Surrogate-model predictions

According to ML-predicted r2SCAN+rVV10, K₂PtCl₄(100) [P4/mmm] with a PtTe(0001) [R3̄m] overlayer (remark: this method failed a lab check: work of separation) has a work of separation of 0.22 J/m2.
At the ML-predicted r2SCAN+rVV10 level, TiN(100) [Fm3̄m] with an Al(111) [Fm3̄m] overlayer shows a work of separation of 1.2 J/m2.